Calculated results with some random noise added

Ge [Fd-3m], Ta migration by the interstitial mechanism, diamond-cubic, charge +1, unpaired electrons: 2; approximate HSE06; barrier to long-range migration in three dimensions 0.86 eV
BeO [P6_3mc], vacancy-assisted diffusion of substitutional C on O sites, wurtzite, neutral charge state; approximate r2SCAN; migration barrier in the (0 0 1) plane 2.94 eV
GaInO4Zn [P2/m], K interstitial migration, ordered crystalline, 1+ charge state; approximate HSE06 (remark: r2SCAN's barrier changed by -0.36 eV from the smaller supercell to the larger, so it may not be converged in the cell's size; In r2SCAN a form with the displaced host atom further from the guest, or the host further rearranged, lies up to 0.2 eV below the lowest compact form); E_m along [0 1 0] 0.52 eV
TeZn [F-43m], O interstitial migration, zinc-blende, neutral charge state; approximate r2SCAN; barrier to long-range migration in three dimensions 1.22 eV
Ni [Fm-3m], vacancy-assisted diffusion of substitutional Pt on Ni sites, fcc; approximate r2SCAN; barrier to long-range migration in three dimensions 1.73 eV
O3Y2 [Ia-3], Zr interstitial migration, bixbyite, 4+ charge state; approximate HSE06 (remark: r2SCAN's barrier changed by -0.51 eV from the smaller supercell to the larger, so it may not be converged in the cell's size; In r2SCAN a form with the displaced host atom further from the guest, or the host further rearranged, lies up to 0.5 eV below the lowest compact form); barrier to long-range migration in three dimensions 1.98 eV
Ta [Im-3m], vacancy-assisted diffusion of substitutional Zn on Ta sites, bcc; approximate r2SCAN; barrier to long-range migration in three dimensions 0.7 eV
GeO2 [P4_2/mnm], Mg interstitial migration, rutile, 2+ charge state; approximate r2SCAN; E_m along [0 0 1] 0.04 eV
Cu2O [Pn-3m], He migration by the interstitial mechanism, cuprite, charge 0; approximate r2SCAN; barrier to long-range migration in three dimensions 0 eV
TiO2 [I41/amd], Ta migration by the vacancy mechanism, anatase, on Ti's site, paired with a vacancy of Ti, charge -3; approximate r2SCAN (remark: The r2SCAN search in 96 sites also met a path whose top is at only about 2.3 eV); E_m along [1 0 0] 2.61 eV
CoSi2 [Fm-3m], vacancy-assisted diffusion of substitutional Ti on Co sites, fluorite-type; approximate r2SCAN; barrier to long-range migration in three dimensions 2.88 eV
LiTaO3 [R3c], Hf migration by the interstitial mechanism, rhombohedral, charge +4; approximate HSE06; migration barrier in the (0 0 1) plane 4.92 eV
Se2W [P6_3/mmc], Cl interstitial migration, bulk 2H, 1- charge state; approximate HSE06 (remark: r2SCAN's barrier changed by -0.29 eV from the smaller supercell to the larger, so it may not be converged in the cell's size); migration barrier in the (0 0 1) plane 1.23 eV
ordered Si0.5Ge0.5 [F-43m], Li interstitial migration, ordered zinc-blende, 1+ charge state; approximate r2SCAN; barrier to long-range migration in three dimensions 0.86 eV
Al2O3 [C2/m], Zr interstitial migration, θ-phase, 2+ charge state; approximate r2SCAN; E_m along [0 0 1] 1.76 eV
C [Fd-3m], Ca migration by the interstitial mechanism, diamond-cubic, charge +2, unpaired electrons: 2; approximate r2SCAN (remark: In r2SCAN a form with the displaced host atom further from the guest, or the host further rearranged, lies up to 0.6 eV below the lowest compact form; If the spin changes on the way, to 0 unpaired electrons, the barrier in r2SCAN could be as low as 2.29 eV, or lower if opposite spins part; If the spin changes on the way, to 0 unpaired electrons, the barrier in HSE06 could be as low as 2.50 eV, or lower if opposite spins part); barrier to long-range migration in three dimensions 2.18 eV
CSi [F-43m], Pd interstitial migration, 3C, 1+ charge state, unpaired electrons: 1; approximate r2SCAN; barrier to long-range migration in three dimensions 1.46 eV
SZn [F-43m], vacancy-assisted diffusion of substitutional O on S sites, zinc-blende, 2+ charge state; approximate HSE06; barrier to long-range migration in three dimensions 1.96 eV
GaN [P6_3mc], vacancy-assisted diffusion of substitutional In on Ga sites, wurtzite, 3- charge state; approximate HSE06; migration barrier in the (0 0 1) plane 2.32 eV
CdTe [F-43m], O interstitial migration, zinc-blende, 2- charge state; approximate HSE06 (remark: The lowest form's or the saddle's largest moves, in the smaller cell and then in HSE06, add up to over 0.8 Å, so HSE06's value is less sure); barrier to long-range migration in three dimensions 1.4 eV
AlN [P6_3mc], vacancy-assisted diffusion of substitutional Sc on Al sites, wurtzite, 3- charge state; approximate HSE06; migration barrier in the (0 0 1) plane 2.78 eV
AlAs [F-43m], Ti interstitial migration, zinc-blende, 1+ charge state, unpaired electrons: 3; approximate HSE06; barrier to long-range migration in three dimensions 2.21 eV
BN [F-43m], Cr migration by the interstitial mechanism, zinc-blende, charge 0; approximate r2SCAN (remark: At the highest saddle the closed shell isn't the lowest electronic state); barrier to long-range migration in three dimensions 4.6 eV
FOY [R-3m], Mn interstitial migration, rhombohedral, 3+ charge state, unpaired electrons: 4; approximate r2SCAN (remark: r2SCAN's barrier changed by +0.32 eV from the smaller supercell to the larger, so it may not be converged in the cell's size; In r2SCAN a form with the displaced host atom further from the guest, or the host further rearranged, lies up to 0.4 eV below the lowest compact form; In r2SCAN the search met a form with two or more host atoms on other elements' sites, 2.9 eV under the path's top; The r2SCAN search in 96 sites also met a path whose top is at only about 2.0 eV; The lowest form's or the saddle's largest moves, in the smaller cell and then in HSE06, add up to over 0.8 Å, so HSE06's value is less sure); migration barrier in the (0 0 1) plane 2.77 eV
HfO2 [P21/c], Na migration by the interstitial mechanism, monoclinic, charge +1; approximate HSE06; migration barrier in the (-1 0 2) plane 3.06 eV
CaF2 [Fm-3m], Ru interstitial migration, fluorite-type, 1+ charge state, unpaired electrons: 3; approximate HSE06 (remark: 1 of the search's elastic bands or relaxations gave no result, which could hide a lower path; r2SCAN's barrier changed by -0.36 eV from the smaller supercell to the larger, so it may not be converged in the cell's size); barrier to long-range migration in three dimensions 3.01 eV
N2OSi2 [Cmc2_1], C interstitial migration, orthorhombic, neutral charge state; approximate r2SCAN (remark: At the highest saddle the closed shell isn't the lowest electronic state); barrier to long-range migration in three dimensions 3.2 eV
Ga2O3 [C2/m], Ti interstitial migration, β-phase, 4+ charge state; approximate r2SCAN; E_m along [0 0 1] 1 eV
O3Sc2 [Ia-3], vacancy-assisted diffusion of substitutional F on O sites, bixbyite, 1+ charge state; approximate HSE06 (remark: At the highest saddle the closed shell isn't the lowest electronic state); barrier to long-range migration in three dimensions 2.37 eV
Ag [Fm-3m], vacancy-assisted diffusion of substitutional Ta on Ag sites, fcc; approximate r2SCAN (remark: The lowest form has the vacancy as far from the guest as the definition allows, so they may repel, and be kept together only by the definition); barrier to long-range migration in three dimensions 1.53 eV
GaSb [F-43m], La migration by the interstitial mechanism, zinc-blende, charge +3; approximate r2SCAN; barrier to long-range migration in three dimensions 1.96 eV
O2Sn [P4_2/mnm], Sb interstitial migration, rutile, 5+ charge state; approximate HSE06 (remark: In r2SCAN a form with the displaced host atom further from the guest, or the host further rearranged, lies up to 0.4 eV below the lowest compact form); E_m along [0 0 1] 2.32 eV